ML-r²SCAN+rVV10 with HSE06 band edges predicts that the tetragonal CdZnTe₂(100) [zincblende (110)]/cubic K₂Se(110) heterojunction has a valence band discontinuity ΔEv (positive if higher in CdZnTe₂) of 1.11 eV. ML-r²SCAN+rVV10 with HSE06 band edges gives the rock-salt NaI(100)/olivine-type Ca₂GeO₄(101) heterojunction a valence band discontinuity ΔEv (positive if higher in NaI) of 1.18 eV. ML-r²SCAN+rVV10 with HSE06 band edges predicts that the orthorhombic Ca₂Ge(100)/monoclinic ScTaO₄(010) heterojunction has a valence band discontinuity ΔEv (positive if higher in Ca₂Ge) of 5.03 eV. ML-r²SCAN+rVV10 with HSE06 band edges predicts that the tetragonal NbO₂(100)/tetragonal BiOI(001) heterojunction has a valence band discontinuity ΔEv (positive if higher in NbO₂) of 1.66 eV. ML-r²SCAN+rVV10 with HSE06 band edges predicts that the cubic GeTe(111)/orthorhombic CaCl₂(110) heterojunction has a valence band discontinuity ΔEv (positive if higher in GeTe) of 4.10 eV. ML-r²SCAN+rVV10 with HSE06 band edges gives the orthorhombic GeSe(001)/cubic Tl₂PtCl₆(110) heterojunction a valence band discontinuity ΔEv (positive if higher in GeSe) of 2.09 eV. ML-r²SCAN+rVV10 with HSE06 band edges predicts that the cubic BaZrO₃(110)/orthorhombic BeSiN₂(010) heterojunction has a valence band discontinuity ΔEv (positive if higher in BaZrO₃) of -1.19 eV. ML-r²SCAN+rVV10 with HSE06 band edges gives the rhombohedral TlSbTe₂(0001)/rhombohedral RbHoO₂(101̄4) heterojunction, lattice match 2 (remark: 4f levels left out) a valence band discontinuity ΔEv (positive if higher in TlSbTe₂) of 1.84 eV. ML-r²SCAN+rVV10 with HSE06 band edges gives the cubic KCl(100)/cubic BaSnO₃(110) heterojunction a valence band discontinuity ΔEv (positive if higher in KCl) of -0.45 eV. ML-r²SCAN+rVV10 with HSE06 band edges predicts that the rhombohedral CaPtF₆(011̄2)/antifluorite Na₂Te(111) heterojunction has a valence band discontinuity ΔEv (positive if higher in CaPtF₆) of -3.58 eV. ML-r²SCAN+rVV10 with HSE06 band edges gives R-3m Ca2PI(0001) on P213 FeSi(110) a valence band discontinuity ΔEv (positive if higher in Ca₂PI) of -0.28 eV. ML-r²SCAN+rVV10 with HSE06 band edges gives the orthorhombic NdGaO₃(100)/tetragonal AcOBr(001) heterojunction (remark: 4f levels left out) a valence band discontinuity ΔEv (positive if higher in NdGaO₃) of -0.38 eV. ML-r²SCAN+rVV10 with HSE06 band edges predicts that the PbFCl-type CaHBr(001)/rhombohedral Al₂O₃(112̄3) heterojunction has a valence band discontinuity ΔEv (positive if higher in CaHBr) of -0.24 eV. ML-r²SCAN+rVV10 with HSE06 band edges gives the tetragonal Ba₂SnO₄(001)/cubic GaN(110) heterojunction a valence band discontinuity ΔEv (positive if higher in Ba₂SnO₄) of -1.35 eV. ML-r²SCAN+rVV10 with HSE06 band edges predicts that the zircon-type ZrSiO₄(110)/orthorhombic GeSe(100) heterojunction, lattice match 2 has a valence band discontinuity ΔEv (positive if higher in ZrSiO₄) of -4.51 eV. ML-r²SCAN+rVV10 with HSE06 band edges predicts that the hexagonal CdSe(101̄0)/fluorite CaF₂(111) heterojunction has a valence band discontinuity ΔEv (positive if higher in CdSe) of 4.08 eV.